Note: every value here is a machine-learned estimate of the named method's result; none was calculated or measured. Some random noise has been added.

With exchange and correlation described by ML-predicted HSE06, the association energy (energy released on pairing, with all species neutral) for zinc-blende GaSb containing O substituting for Sb and a single Au atom replacing Ga as nearest neighbours is 1.1 eV.
This section concerns a substitutional Zn atom at the plane of contact between Mo3Ge and SiGe(110) (remark: an idealized interface), whose segregation energy per dopant atom in ML-predicted r2SCAN is -0.71 eV.
Result for the Nb(110)/niobium monoxide-type NbO(110) interface with O at a coverage of 3/4 ML (remark: this method has passed no lab check, and failed one on pairs that react), ML-predicted r2SCAN+rVV10 level, impurity-modified work of separation: about 2.4 J/m².
The ML-predicted HSE06 value of the neutral-state binding energy for one F atom in an interstitial position and Mn occupying one Si site on neighbouring sites in SiGe, ordered as zinc blende (the real alloy is random) is 1.4 eV.
What does ML-predicted r2SCAN give for the interfacial work of separation (both surfaces relaxed, impurity retained by the one that binds it more strongly) of Sb(0001) on ZrO2-ended BaZrO3(001) (cubic perovskite structure) with O at 0.38 monolayer coverage trapped beneath the film (remark: not checked against measurements)? 0.51 J/m2.
Checked the ML-predicted HSE06 binding energy (energy released when two neutral defects form a neutral pair) for the defect formed when a monovacancy captures Mn at an interstitial site in Si (Fd-3m) and got about 2.9 eV.
System: In(101) bonded to rock salt-type NaF(001) with S at a dose of 9.6e14 cm^-2 in between (remark: this method failed a lab check: a work of adhesion's change between two substrates); functional: ML-predicted r2SCAN+rVV10; interfacial work of separation: 0.2 J/m².
The ML-predicted HSE06 defect-pair binding energy for an interstitial Pd atom paired with interstitial Mn at nearest-neighbour distance in bulk 2H-MoS2 (remark: all defects neutral) is 1.4 eV.
For the Zr5Ge3 (Mn5Si3 type)/Si(111) interface with Be on the Si sublattice (remark: an idealized interface), the ML-predicted r2SCAN dopant segregation energy (positive if the dopant prefers the semiconductor interior to every interface site) is -1.8 eV.
For reference, the ML-predicted HSE06 binding energy (cost of moving the two defects far apart, all species neutral) for the Si-on-O substitution immediately neighbouring the Sn-on-Sc substitution in bixbyite Sc2O3 is about 3.1 eV.
System: an interstitial B atom where Li (bcc) meets Si(001) (remark: an idealized interface); functional: ML-predicted r2SCAN; bulk-to-interface segregation energy: about -3.6 eV.
As for the Sn(100)-on-CuAl2-type Mo2B(101) interface carrying 2.5e14 atoms/cm² of O (remark: not checked against measurements), the relaxed separation work (lower of the values for leaving the impurity on the film or on the substrate) with ML-predicted r2SCAN comes out at 1.7 J/m2.
In ML-predicted HSE06, the binding energy (cost of moving the two defects far apart, all species neutral) associated with W at an interstitial site immediately neighbouring a single Zn atom replacing Ga in GaSb is 1.4 eV.
For the segregation energy per atom (most stable interface position minus a position inside the semiconductor) for O at an interstitial site at the boundary between Si(001) and a film of amorphous Sc0.6La0.4O1.5 (remark: an idealized interface; a learned potential made the glass), the ML-predicted r2SCAN value is about -0.88 eV.
According to ML-predicted r2SCAN+rVV10, the relaxed work of separation (cost per unit area of detaching the film, with the impurity on the more favourable face) for Pd(111) on baddeleyite-type ZrO2(111) with Mn at a dose of 1.2e15 cm^-2 between them (remark: this method failed a lab check: a work of adhesion's change between two substrates) equals 2.08 J/m2.
